Neural-network predictions (not calculations)

TbHP4O12 in P21/c, No. 14
functional: ML-DFT-r2SCAN
electron effective mass m*: 0.54 m_e